crystal  symmetry  system  functional  remark  result
TiW(110) [bcc (110)] on top of Ti5Se4(110)  -  -  ML-r2SCAN+rVV10  this method failed a lab check  separation work 2.38 J m-2
Sr2Si  Fm-3m  (110) surface  an ML model of the study of adsorption in HSE06 (starting from r2SCAN's structures)  -  ΔE_S* (HSE06) -2.33 eV
(010) NiMnO2 surface  No. 58  -  ML-r²SCAN  -  ionisation energy 4.01 eV
Ca2HfMnB4W4  R3m  (11-20) surface  ML-r²SCAN  -  specific surface energy 2.17 J m-2
AlNb gate electrode on a-HfO2  -  -  ML-r²SCAN  a learned potential made the glass  unrelaxed interfacial separation energy per unit area 2.15 J m-2
(031) RbAcNb2O7 surface  No. 74  from the bulk band edges  ML-r²SCAN  -  ionisation energy 5.93 eV
Ba3PO2N2H  No. 15  -  ML-r²SCAN  -  hole effective mass m_p* 2.79 m₀
a-ZrOxNy (N/(N+O) = 0.32)  -  -  ML-r2SCAN+rVV10  a learned potential made the glass  energy of formation -2.97 eV/atom